compound & space group & case & theory & migration barrier [eV] \\
\hline
O18 Sr5 V6 & Pmmm, No. 47 & interstitial Sr diffusion, ion charge: 2, path: the easiest & ML-r²SCAN on a learned potential's paths & 1.61 \\
Au1 Cs2 H5 & I4mm, No. 107 & $\mathrm{V_{Cs}}$ migration, ion charge: 2, path: the easiest & ML-r²SCAN on a learned potential's paths & 0.44 \\
Bi1 Ca1 Li1 & Cm, No. 8 & interstitial Li diffusion, ion charge: 3, path: the easiest & ML-r²SCAN+rVV10 on a learned potential's paths & 0.37 \\
Ge3 O12 Y4 & P-1, No. 2 & $\mathrm{V_{Y}}$ migration, ion charge: 3, path: the easiest & ML-r²SCAN on a learned potential's paths & 2.46 \\
Ca1 O6 Sb2 & Pnma, No. 62 & $\mathrm{V_{Ca}}$ migration, ion charge: 2, path: the easiest & ML-r²SCAN on a learned potential's paths & 3.26 \\
Ce1 Hf3 O8 & P-1, No. 2 & $\mathrm{V_{O}}$ migration, ion charge: -2, path: the easiest & ML-HSE06 on a learned potential's paths & 0.61 \\
C3 La2 Ti2 & C2/m, No. 12 & $\mathrm{V_{C}}$ migration, path: the easiest & ML-r²SCAN on a learned potential's paths & 2.43 \\
Nb2Zn8Sb2S13O2 & P-1 & S migration by the interstitial mechanism, path: the easiest & ML-r²SCAN on a learned potential's paths & 0.85 \\
Ba3 O9 Pt2 Zr1 & P6$_{3}$/mmc, No. 194 & interstitial Ba diffusion, ion charge: 2, path: the easiest & ML-HSE06 on a learned potential's paths & 0.76 \\
BaHo2O4 & Pnma & Ba migration by the vacancy mechanism, charge: 2, path: the easiest & ML-r²SCAN on a learned potential's paths & 0.72 \\
Mg2 Si1 & Fm-3m, No. 225 & $\mathrm{V_{Mg}}$ migration, ion charge: 2, path: the easiest & ML-r²SCAN on a learned potential's paths & 0.49 \\
O6 Ra2 U1 Zn1 & Fm-3m, No. 225 & $\mathrm{V_{O}}$ migration, ion charge: -2, path: the easiest & ML-HSE06 on a learned potential's paths & 0.63 \\
C$_{9}$H$_{5}$BrO$_{2}$ & P2$_{1}$, No. 4 & $\mathrm{V_{O}}$ migration, ion charge: -2, path: the easiest & ML-HSE06 on a learned potential's paths & 1.03 \\
Al1 Mg1 O4 V1 & P4$_{1}$22, No. 91 & interstitial Mg diffusion, ion charge: 2, path: the easiest & ML-r²SCAN on a learned potential's paths & 0.25 \\
Ag1 Ba1 Tb1 Te3 & Cmcm, No. 63 & $\mathrm{V_{Ag}}$ migration, ion charge: 1, path: the easiest & ML-r²SCAN+rVV10 on a learned potential's paths & 1.42 \\
Ag1 Mg1 P1 & F-43m, No. 216 & interstitial Mg diffusion, ion charge: 2, path: the easiest & ML-r²SCAN on a learned potential's paths & 0.70 \\
zincblende MgS & - & $\mathrm{V_{Mg}}$ migration, ion charge: 2, path: the easiest & ML-r²SCAN+rVV10 on a learned potential's paths & 0.83 \\
C1 Ti2 & Pn-3m, No. 224 & interstitial C diffusion, path: the easiest & ML-r²SCAN on a learned potential's paths & 1.52 \\
Ga1 O3 Y1 & Pnma, No. 62 & $\mathrm{V_{Y}}$ migration, ion charge: 3, path: the easiest & ML-HSE06 on a learned potential's paths & 3.43 \\
Mn1 Si1 Y2 & Amm2, No. 38 & $\mathrm{V_{Si}}$ migration, path: the easiest & ML-r²SCAN on a learned potential's paths & 1.54 \\
Cd1 Te5 Zn4 & I-4m2, No. 119 & $\mathrm{V_{Zn}}$ migration, ion charge: 2, path: the easiest & ML-HSE06 on a learned potential's paths & 1.26 \\
B2 Ge1 Mn5 & I4/mcm, No. 140 & $\mathrm{V_{Mn}}$ migration, path: the easiest & ML-r²SCAN on a learned potential's paths & 1.86 \\
Co1 Pd1 Si4 & P4/mmm, No. 123 & interstitial Si diffusion, path: the easiest & ML-r²SCAN on a learned potential's paths & 0.98 \\
Ag2 Ca1 S4 Sn1 & I-42m, No. 121 & interstitial Ag diffusion, ion charge: 1, path: the easiest & ML-r²SCAN on a learned potential's paths & 0.12 \\